Surrogate-model predictions

wurtzite AlN in P63mc, vacancy of Al next to interstitial Be by ML-hybrid DFT (HSE06) (remark: shallow levels aren't counted) -> (1+/2+) level relative to the valence band maximum 0.22 eV
β-gallium oxide, P_O–Sn_Ga complex by ML-predicted hybrid DFT (HSE06) -> binding energy E_b for n-type limit, E_F = E_c (> 0 is attractive) 0.66 eV
zinc-blende GaAs in F-43m, Sc on Ga's site next to interstitial F by surrogate hybrid DFT (HSE06) -> binding energy E_b for E_F = E_v + E_g/2 (> 0 is attractive) 0.39 eV
monoclinic ZrO2 in P21/c, interstitial Mn next to interstitial Mn by ML-predicted hybrid DFT (HSE06) (remark: shallow levels aren't counted) -> (4+/6+) level's depth below the conduction band minimum 3.71 eV
zinc-blende indium phosphide, Mn_In–Y_In complex by ML-hybrid DFT (HSE06) (remark: shallow levels aren't counted) -> (1-/0) level relative to the valence band maximum 0.54 eV
bixbyite In2O3 in Ia-3, Na on In's site next to W on In's site by surrogate hybrid DFT (HSE06) -> binding energy E_b for Na_In^{2-} + W_In^{3+} ⇌ (Na_In–W_In)^{1+} (> 0 is attractive) 2.49 eV
SnO (tin monoxide) in P4/nmm, Ge hopping between interstitial positions, tetragonal, charge state +4 by estimated DFT (r2SCAN) -> migration barrier 1.11 eV
ordered Hf0.5Zr0.5O2 in Pc, P_Zr–S_O complex, atomically ordered alloy by ML-estimated hybrid DFT (HSE06) (remark: shallow levels aren't counted) -> (5-/3-) level relative to the valence band maximum 5.57 eV
periclase (magnesium oxide), Na_Mg–S_O complex by estimated hybrid DFT (HSE06) (remark: shallow levels aren't counted) -> (0/1+) level's depth below the conduction band minimum 5.45 eV
wurtzite gallium nitride, Al_Ga–Re_Ga complex by estimated hybrid DFT (HSE06) -> binding energy E_b for Al_Ga^{0} + Re_Ga^{1-} ⇌ (Al_Ga–Re_Ga)^{1-} (> 0 is attractive) 0.02 eV
hexagonal La2O3 in P-3m1, N on O's site next to Si on O's site by surrogate hybrid DFT (HSE06) -> binding energy E_b for N_O^{1-} + Si_O^{2-} ⇌ (N_O–Si_O)^{3-} (> 0 is attractive) -0.08 eV
sapphire (alumina), Ag_Al–Mg_Al complex by surrogate hybrid DFT (HSE06) (remark: shallow levels aren't counted) -> (1-/0) level relative to the valence band maximum 0.96 eV
rutile (titanium dioxide), As_Ti–Na_Ti complex by surrogate hybrid DFT (HSE06) -> binding energy E_b for neutral pair from neutral constituents (> 0 is attractive) 3.11 eV
HfO2 in Pca21, Si on Hf's site next to interstitial C by ML-hybrid DFT (HSE06) -> binding energy E_b for Si_Hf^{0} + C_i^{4+} ⇌ (Si_Hf–C_i)^{4+} (> 0 is attractive) 2.06 eV
3C-SiC in F-43m, Ni on Si's site next to interstitial Ni by ML-predicted hybrid DFT (HSE06) -> binding energy E_b for Ni_Si^{0} + Ni_i^{1+} ⇌ (Ni_Si–Ni_i)^{1+} (> 0 is attractive) 1.03 eV
2H-WS2 in P63/mmc, Cl on S's site next to interstitial Mn by surrogate hybrid DFT (HSE06) (remark: shallow levels aren't counted) -> (1+/2+) level relative to the valence band maximum 0.6 eV
ceria (CeO2) in Fm-3m, Cu on Ce's site next to a vacancy of O by ML-hybrid DFT (HSE06) (remark: shallow levels aren't counted) -> (1-/0) level relative to the valence band maximum 1.7 eV
B4 zinc oxide, Mg_Zn–Co_i complex by surrogate hybrid DFT (HSE06) -> binding energy E_b for Mg_Zn^{0} + Co_i^{3+} ⇌ (Mg_Zn–Co_i)^{3+} (> 0 is attractive) -0.06 eV
zircon-type hafnium silicate, Mg_Si–Ti_Hf complex by ML-hybrid DFT (HSE06) (remark: shallow levels aren't counted) -> (1-/0) level relative to the valence band maximum 1.5 eV
β-silicon nitride, Ge_Si–Na_i complex by ML-predicted hybrid DFT (HSE06) -> binding energy E_b for n-type limit, E_F = E_c (> 0 is attractive) 0.23 eV
cubic yttrium oxide in Ia-3, Zn_Y–V_Y complex by estimated hybrid DFT (HSE06) (remark: shallow levels aren't counted) -> (4-/3-) level's depth below the conduction band minimum 3.35 eV
rhombohedral lanthanum aluminate, Hf_Al–Na_i complex by ML-hybrid DFT (HSE06) (remark: shallow levels aren't counted) -> (0/2+) level relative to the valence band maximum 5.33 eV
LiTaO3 (lithium tantalate) in R3c, W hopping between interstitial positions, rhombohedral, charge state +1 by ML-predicted DFT (r2SCAN) -> migration barrier 1.94 eV
silicon-I, Sn_Si–Fe_i complex by ML-predicted hybrid DFT (HSE06) -> binding energy E_b for Sn_Si^{0} + Fe_i^{1+} ⇌ (Sn_Si–Fe_i)^{1+} (> 0 is attractive) 0.04 eV